| compound | space group | method | elastic tensor component C12 [GPa] |
|---|---|---|---|
| monoclinic Ca₆Tm₂Hf₂Ge₃O₁₉ | C2, no. 5 | ML-r2SCAN | 85 |
| orthorhombic La₄IrTeN₂ | Cccm, no. 66 | ML-r2SCAN+rVV10 | 55 |
| tetragonal Pd₁₄ZnBi | P4/mmm, no. 123 | ML-r2SCAN | 140 |
| tetragonal Ca₂La₃Sc₂Ag | P4/mmm, no. 123 | ML-r2SCAN | 15 |
| tetragonal Ti₄TcZn₃ | P4/mmm, no. 123 | ML-r2SCAN | 105 |
| hexagonal W₂₄H₃₈Cu₄I₆Br₄O₄ | P6̄m2, no. 187 | ML-r2SCAN+rVV10 | 39 |
| tetragonal trinickel phosphide | I4̄2m, no. 121 | ML-r2SCAN | 179 |
| tetragonal Pd₅AgS | P4/mmm, no. 123 | ML-r2SCAN | 148 |
| rhombohedral La₃Rh₇Cu₂ | R3̄m, no. 166 | ML-r2SCAN | 125 |
| orthorhombic PN₃F₂₀ | Ama2, no. 40 | ML-r2SCAN+rVV10 | 6 |
| orthorhombic Mo₂ScAs₂ | Pnnm, no. 58 | ML-r2SCAN | 103 |
| tetragonal Ir₂MnSi | I4/mmm, no. 139 | ML-r2SCAN | 226 |